This document contains no calculations or measurements, only machine-learned estimates of what each named method would give. Some random noise has been added.

In this work, the E_bind (positive = bound) for neutral pair from neutral constituents for the (Au_Ge–Cd_Ge) defect complex in Ge at the surrogate hybrid DFT (HSE06) level is about 1.1 eV.
What does surrogate hybrid DFT (HSE06) give for the cumulative binding energy of a cluster of three Se and one Sb substituted next to a vacancy in Ge (remark: all defects neutral)? 8.1 eV.
Note on the (Mo<sub>Ge</sub> + Ti<sub>i</sub>) complex in Ge: pair binding energy for neutral defects (energy cost of separating the pair) with surrogate hybrid DFT (HSE06) is 2.6 eV.
With exchange and correlation described by surrogate hybrid DFT (HSE06), the trapping energy (energy released when the neutral cluster binds one more neutral interstitial) for the defect in diamond-cubic Ge (Fd-3m, cubic) made by adding an interstitial C atom to the P4V cluster is 1.4 eV.
Density functional theory with surrogate hybrid DFT (HSE06) puts the pairing energy for neutral pair from neutral constituents (> 0 is attractive) for the O–Mg complex (O(i)–Mg(Si)) in Si at 0.8 eV.
If surrogate hybrid DFT (HSE06) is used for the Ta(i)-Pd(i) complex in diamond cubic Si (Fd-3m, no. 227), the resulting association energy (neutral pair from neutral constituents, positive if bound) is 0.96 eV.
